ML estimates (not simulated directly).

We ran ML-r2SCAN+U on calcium chromium magnesium fluoride (CaCr₂Mg₂F₁₂) [Pca2₁] and found that its estimated bandgap energy is 3.6 eV.

When cobalt indium zinc germanide (CoInZnGe) [F4̄3m] is calculated with ML-r2SCAN meta-GGA, the estimated bandgap energy is 0.0 eV.

When Y₈AlBi₄Sb₂Pt [Amm2] is calculated with ML-r2SCAN+rVV10, the estimated bandgap energy is 0.0 eV.

We ran ML-r2SCAN+U+rVV10 on AlNi₄Mg₁₂Ca₂LiO₂₀ [C2/m] and found that its estimated bandgap energy is 3.9 eV.

We ran ML-r2SCAN meta-GGA on Pt₂PdY₃MgGe₂ [Amm2] and found that its estimated bandgap energy is 0.0 eV.

When barium gold bismuth phosphide (BaAu₂BiP) [P2₁/m] is calculated with ML-r2SCAN+rVV10, the estimated bandgap energy is 0.0 eV.

We ran ML-r2SCAN meta-GGA on hafnium nickel silicide (HfNiSi) [I4/mmm] and found that its estimated bandgap energy is 0.0 eV.

When HfPtCuAu [Pmmm] is calculated with ML-r2SCAN meta-GGA, the estimated bandgap energy is 0.0 eV.